Learned estimates of DFT results for real and hypothetical materials (not calculations)

We ran ML-HSE06 hybrid DFT on scandium zirconium nitride (ScZr$_{7}$N$_{8}$) (space group C2/m) and found that its predicted energy band gap is 0.00 eV.